Machine-learning estimates, not calculations

Q: What does estimated r2SCAN+rVV10 give for a Ti3AlN (111)/AuSn4 (001) stack?
A: The work of separation per unit area is 2.46 J m⁻².

Q: What does estimated r2SCAN+rVV10 give for an YRh2 (100)/Pd3Sn (100) stack?
A: The work of separation per unit area is 3.58 J m⁻².

Task: estimate the estimated r2SCAN+rVV10 result for a MnPd (001)/YMg (100) stack.
Answer: work of separation per unit area 2.96 J m⁻²

Q: What does estimated r2SCAN+rVV10 give for a TaGe2 (0001)/InF3 (0001) stack (remark: this method failed a lab check: work of separation)?
A: The work of separation per unit area is 1.23 J m⁻².

Q: What does estimated r2SCAN+rVV10 give for a Pb (111)/LiZn (100) stack?
A: The work of separation per unit area is 1.33 J m⁻².

Task: estimate the estimated r2SCAN+rVV10 result for P6/mmm LaZn5(0001) on R-3m Sr3V2O8(0001) (remark: this method failed a lab check: work of separation).
Answer: work of separation per unit area 1.02 J m⁻²

Q: What does estimated r2SCAN+rVV10 give for an YN (100)/CdSnAs2 (100) stack?
A: The work of separation per unit area is 0.43 J m⁻².

Task: estimate the estimated r2SCAN+rVV10 result for a Nb5Se4 (100)/Al2TiO5 (010) stack (remark: this method failed a lab check: work of separation).
Answer: work of separation per unit area 0.86 J m⁻²